# Neural-network predictions (not calculations)

ML-r2SCAN+rVV10 run on BaCCo (#129) finished: light transmittance τv of a 10 nm layer = 42.9 %
ML-r2SCAN+rVV10 run on C2/c Pd5B2(201) on Fm-3m ZrO2(110) finished: interfacial dipole = 1.62 eV
ML-r²SCAN run on AgNbO3 (#161) finished: largest piezoelectric energy harvesting (PEH) figure of merit = 41.01 GPa
ML-r²SCAN run on Ge2NiPd3 (#72) finished: lowest of the three principal unscreened plasma energies = 2.70 eV
ML-r²SCAN run on Be13C5N2 (#143) finished: Poisson's ratio (μ) = 0.134
ML-HSE06 + spin-orbit coupling run on Si0.625Ge0.375/GaAs0.4375P0.5625 on Ge(110) finished: estimated band gap Eg of Si0.625Ge0.375 = 0.90 eV
ML-r²SCAN run on Ag13In2 (#2) (remark: probably metallic, and in good metals electrons carry most of the heat) finished: minimum lattice thermal conductivity κ_min = 0.551 W/(m K)
ML-r²SCAN run on V2Cd2C (P-3m1) finished: imaginary part of the dielectric constant due to interband transitions at 0.5 eV = 55
ML-r²SCAN run on Sr6Zn12InNi14Sn7 (P3m1) finished: wavelength of the dip in R(λ) = 439 nm
ML-r²SCAN run on K2Li2TiS4 (P42/mcm) finished: vibrational free energy at 200 K = 19.9 meV per atom
ML-r²SCAN run on Ti3WIr2 (P4/mmm) finished: elastic modulus c66 = 97.7 GPa
ML-r²SCAN run on CaMg5Ti2 (#71) finished: Poisson's ratio (μ) = 0.244